# Predictions of a model fitted to DFT

CaO4Sm2(111) slab (space group Pbam) by ML-r2SCAN (remark: 4f levels left out) → valence band maximum below the vacuum level 4.84 eV
CsLa2LiS4(010) slab (space group Cmcm) by ML-r2SCAN → valence band maximum below the vacuum level 3.64 eV
O6PoZr2(11-3) slab (space group P2_1/c) by ML-r2SCAN → valence band maximum below the vacuum level 6.29 eV
GaAlSi2P2 (space group P63mc), (0001) surface by ML-r2SCAN+rVV10 → valence band maximum below the vacuum level 4.97 eV
InS2Tl(112) slab (space group I4/mcm) by ML-r2SCAN+rVV10 → valence band maximum below the vacuum level 5.42 eV
Cs4S5V(100) slab (space group C2/m) by ML-r2SCAN → valence band maximum below the vacuum level 3.48 eV
GeSeSnTe(010) slab (space group Cm) by ML-r2SCAN → valence band maximum below the vacuum level 4.64 eV
AgCO3Rb(111) slab (space group Ibca) by ML-r2SCAN → valence band maximum below the vacuum level 4.54 eV
PbSiO3 (space group R-3), (0001) surface by ML-r2SCAN+rVV10 → valence band maximum below the vacuum level 4.83 eV
Na4O5Te(010) slab (space group P-1) by ML-r2SCAN → valence band maximum below the vacuum level 4.62 eV
AlCdGaTe3(001) slab (space group C222) by ML-r2SCAN → valence band maximum below the vacuum level 5.13 eV
ZnAlGeSe3 (space group Pmn21), (100) surface by ML-r2SCAN+rVV10 → valence band maximum below the vacuum level 5.17 eV
Ba3Sr3Hf4Se7S7 (space group Pm), (001) surface by ML-r2SCAN → valence band maximum below the vacuum level 5.13 eV
HfO6Sn2(10-1) slab (space group C2/m) by ML-r2SCAN → valence band maximum below the vacuum level 7.36 eV
BaLu2O4(001) slab (space group C2/m) by ML-r2SCAN+U → valence band maximum below the vacuum level 4.84 eV
Sc3In2N5 (space group Pnma), (121) surface by ML-r2SCAN → valence band maximum below the vacuum level 4.40 eV
BaGa2S2Se2(011) slab (space group Cccm) by ML-r2SCAN+rVV10 → valence band maximum below the vacuum level 6.27 eV
Ba2InSmTe5(010) slab (space group Cmc2_1) by ML-r2SCAN (remark: 4f levels left out) → valence band maximum below the vacuum level 5.14 eV
Al4Po4Si(210) slab (space group P4_2) by ML-r2SCAN+rVV10 → valence band maximum below the vacuum level 4.99 eV
Ca2Bi7I (space group P213), (110) surface by ML-r2SCAN → valence band maximum below the vacuum level 4.60 eV
As4O6 (space group I-43m), (310) surface by ML-r2SCAN → valence band maximum below the vacuum level 6.31 eV
Cs2Se2SnTe(041) slab (space group Cmc2_1) by ML-r2SCAN+rVV10 → valence band maximum below the vacuum level 4.27 eV
Ca2Mo3O8(11-20) slab (space group P6_3mc) by ML-r2SCAN+U → valence band maximum below the vacuum level 4.81 eV
BaO5Sr4(10-11) slab (space group R3m) by ML-r2SCAN+rVV10 → valence band maximum below the vacuum level 3.41 eV